Rough figures, taken from calculations and perturbed at random

Compound & Space group & Case & Theory & Remark & Result \\
\hline
gallium nitride & - & pair made of a native Ga interstitial and a Sc atom occupying a Ga lattice site & approximate HSE06 hybrid DFT & the host may rearrange around Sc_Ga–Ga_i(0) & E$_{bind}$ for neutral defects (positive means attraction) 0.47 eV \\
4H-silicon carbide & - & pair made of a Si-site vacancy and a P atom occupying a C lattice site & approximate HSE06 hybrid DFT & P_C–v_Si(-1) can rearrange into a lower defect; P_C–v_Si can rearrange into a lower defect & ε(−1/−2) − E$_{v}$ 2.9 eV \\
monoclinic hafnium oxide & - & pair made of an O-site vacancy and a C atom occupying an O lattice site & approximate HSE06 hybrid DFT & at or just beyond a band edge in HSE06 & ε(−2/−3) − E$_{v}$ 5.49 eV \\
SnO2 & P42/mnm & Hf migration by the vacancy mechanism, rutile, on Sn's site, paired with a vacancy of Sn, charge -4 & approximate HSE06 hybrid DFT & r2SCAN's barrier changed by -0.36 eV from the smaller supercell to the larger, so it may not be converged in the cell's size & migration barrier E$_{m}$ in the [0 0 1] direction 3.26 eV \\
ordered Hf$_{0.5}$Zr$_{0.5}$O$_{2}$ & No. 7 & pair made of a W atom occupying a Hf lattice site and a Sr atom occupying a Hf lattice site, modeled as an ordered alloy & approximate HSE06 hybrid DFT & the host may rearrange around Sr_Hf–W_Hf(+2) & ε(+2/0) − E$_{v}$ 0.87 eV \\
rutile GeO2 & P42/mnm & F on O's site next to N on O's site & approximate HSE06 hybrid DFT & F_O–N_O(+4) may not be converged & ε(+4/+1) − E$_{v}$ 0.02 eV \\
cuprite (cuprous oxide) & - & pair made of a Cu-site vacancy and a Cu-site vacancy & approximate HSE06 hybrid DFT & the host may rearrange around v_Cu–v_Cu(-1); the host may rearrange around v_Cu(0) & E$_{bind}$ for V$_{Cu}$[−1] + V$_{Cu}$[0] ⇌ (V$_{Cu}$-V$_{Cu}$)[−1] (positive means attraction) 0.52 eV \\
fluorite-type calcium fluoride & - & interstitial Cr diffusion, 3+ charge state, unpaired electrons: 3 & approximate r2SCAN meta-GGA & - & migration barrier in all three dimensions 1.69 eV \\
IGZO & No. 10 & pair made of H at an interstitial site and Ga on the Zn site, modeled as an ordered alloy & approximate HSE06 hybrid DFT & - & E$_{bind}$ for E$_{F}$ at the VBM (positive means attraction) -0.55 eV \\
indium phosphide & - & pair made of a Zn atom occupying an In lattice site and a Cd atom occupying an In lattice site & approximate HSE06 hybrid DFT & Cd_In–Zn_In(-1) may not be converged & ε(−1/−2) − E$_{v}$ 0.43 eV \\
monoclinic gallium oxide & - & pair made of a S atom occupying an O lattice site and a C atom occupying an O lattice site & approximate HSE06 hybrid DFT & - & E$_{bind}$ for C$_{O}$[0] + S$_{O}$[0] ⇌ (C$_{O}$-S$_{O}$)[0] (positive means attraction) 1.03 eV \\
gallium arsenide & - & pair made of a Si atom occupying a Ga lattice site and a C atom occupying an As lattice site & approximate HSE06 hybrid DFT & - & E$_{bind}$ for C$_{As}$[−1] + Si$_{Ga}$[+1] ⇌ (C$_{As}$-Si$_{Ga}$)[0] (positive means attraction) 0.6 eV \\